Values estimated by a neural network for known or invented materials:

ML-r2SCAN+rVV10 with HSE06 band edges predicts that hexagonal AlB2(10-11) on top of tetragonal BiOCl(001) (remark: this method failed a lab check) has an electron barrier of -0.3 eV.
ML-r2SCAN+rVV10 with HSE06 band edges predicts that hexagonal La(0001) on top of cubic CaF2(111), fit 2 (remark: this method failed a lab check) has an electron barrier of 1.8 eV.
ML-r2SCAN+rVV10 with HSE06 band edges predicts that orthorhombic CoB(110) on top of tetragonal SrZnF4(101) (remark: this method failed a lab check) has an electron barrier of 2.7 eV.
ML-r2SCAN+rVV10 with HSE06 band edges gives P42/n Nb3Si(100) on P63mc CdO(0001)A (remark: this method failed a lab check) an electron barrier of -0.8 eV.
ML-r2SCAN+rVV10 with HSE06 band edges gives cubic Pd(111) on top of orthorhombic RuAl2(001) (remark: this method failed a lab check) an electron barrier of 0.8 eV.
ML-r2SCAN+rVV10 with HSE06 band edges gives hexagonal Ti(0001) on top of trigonal MgI2(0001) (remark: this method failed a lab check) an electron barrier of 0.6 eV.
ML-r2SCAN+rVV10 with HSE06 band edges predicts that hexagonal Cr2AlC(0001) on top of rhombohedral GaF3(0001) (remark: this method failed a lab check) has an electron barrier of 1.4 eV.
ML-r2SCAN+rVV10 with HSE06 band edges gives Pnnm Ti2Se(100) on R3m MoS2(0001) (remark: this method failed a lab check) an electron barrier of 0.6 eV.
ML-r2SCAN+rVV10 with HSE06 band edges gives cubic Al(111) on top of tetragonal ZrO2(001) (remark: this method failed a lab check) an electron barrier of 0.9 eV.
ML-r2SCAN+rVV10 with HSE06 band edges gives tetragonal Pd4S(001) on top of cubic TiNiSn(110), fit 2 (remark: this method failed a lab check) an electron barrier of 0.1 eV.
ML-r2SCAN+rVV10 with HSE06 band edges gives hexagonal MoP(0001) on top of tetragonal Cu2CdGeTe4(001) (remark: this method failed a lab check) an electron barrier of 0.3 eV.
ML-r2SCAN+rVV10 with HSE06 band edges gives cubic LaSb(100) on top of orthorhombic LaAsTe(101) (remark: this method failed a lab check) an electron barrier of 0.2 eV.
ML-r2SCAN+rVV10 with HSE06 band edges gives orthorhombic Ag3Sn(001) on top of orthorhombic YScO3(001) (remark: this method failed a lab check) an electron barrier of 3.4 eV.
ML-r2SCAN+rVV10 with HSE06 band edges gives orthorhombic TiB(001) on top of orthorhombic P(010) (remark: this method failed a lab check) an electron barrier of 0.2 eV.
ML-r2SCAN+rVV10 with HSE06 band edges gives monoclinic Pd7Se2(001) on top of InSe(0001) (P63/mmc) (remark: this method failed a lab check) an electron barrier of 0.1 eV.
ML-r2SCAN+rVV10 with HSE06 band edges gives Fm-3m Pt(111) on R-3m RbLaO2(10-14) (remark: this method failed a lab check) an electron barrier of 2.8 eV.
ML-r2SCAN+rVV10 with HSE06 band edges predicts that Fm-3m Co2MnSi(110) on Cmce BaB2Se6(001) (remark: this method failed a lab check) has an electron barrier of 1.3 eV.
ML-r2SCAN+rVV10 with HSE06 band edges predicts that Pm-3m LaB6(111) on I-42d CuGaS2(110) (remark: this method failed a lab check) has an electron barrier of 1.0 eV.
ML-r2SCAN+rVV10 with HSE06 band edges predicts that Pm-3m ScPt3(100) on Fm-3m SrS(100) (remark: this method failed a lab check) has an electron barrier of 1.0 eV.
ML-r2SCAN+rVV10 with HSE06 band edges gives tetragonal In(101) on top of cubic Li3Sb(110) (remark: this method failed a lab check) an electron barrier of 0.6 eV.
ML-r2SCAN+rVV10 with HSE06 band edges predicts that cubic VN(100) on top of cubic GaAs(100) (remark: this method failed a lab check) has an electron barrier of 0.9 eV.
ML-r2SCAN+rVV10 with HSE06 band edges predicts that hexagonal Ti2AlC(0001) on top of cubic CeO2(111) (remark: this method failed a lab check) has an electron barrier of 0.8 eV.
ML-r2SCAN+rVV10 with HSE06 band edges gives cubic MgAg(110) on top of cubic RuS2(100) (remark: this method failed a lab check) an electron barrier of 0.2 eV.
ML-r2SCAN+rVV10 with HSE06 band edges predicts that monoclinic Ni5Ge3(100) on top of monoclinic Ta2O5(110) (remark: this method failed a lab check) has an electron barrier of 1.6 eV.